ML-r²SCAN gives the a-ZrO$_{2}$–crystalline HfTiN$_{2}$ interface, with 4.5 O/nm² at the interface (remark: a learned potential made the glass) a unrelaxed work of separation of 5.26 J/m².
ML-r²SCAN predicts that the a-SiO$_{2}$–AuCo interface (remark: a learned potential made the glass) has a unrelaxed work of separation of 0.07 J/m².